Estimated by a model fitted to DFT

## Ta2B(001) [I4/mcm]/BaWO4(001) [I4_1/a] junction
ML-r2SCAN+rVV10 results
remark: this method failed a lab check: work of separation
W_sep: 1.3 J m⁻²

## LaCuO2(01-12) [R-3m]/InN(11-20) [P6_3mc] junction
ML-r2SCAN+rVV10 results
W_sep: 1 J m⁻²

## PtCoO2(01-12) [R-3m]/Sb2Te3(0001) [R-3m] junction
ML-r2SCAN+rVV10 results
remark: this method failed a lab check: work of separation
W_sep: 0.7 J m⁻²

## CoSn(20-21) [P6/mmm]/Pd2Ge(10-10) [P-62m] junction
ML-r2SCAN+rVV10 results
W_sep: 2.6 J m⁻²